Estimates for ideal, clean interfaces

ML-r²SCAN+rVV10 run on P2_13 PdGa(100)/P6_3/mmc Ti(0001) interface finished: work of separation = 3.65 J/m²
ML-r²SCAN+rVV10 run on interface between Re(0001) and Ti-terminated PbTiO3(100) (remark: this method failed a lab check: a work of adhesion's change between two substrates) finished: work of separation = 2.03 J/m²
ML-r²SCAN+rVV10 run on I4/mmm NbPd3(001)/P4/mmm MnIr(112) interface finished: work of separation = 4.41 J/m²
ML-r²SCAN+rVV10 run on Fm-3m Ca(100)/I4/mcm CuAl2(101) interface finished: work of separation = 1.88 J/m²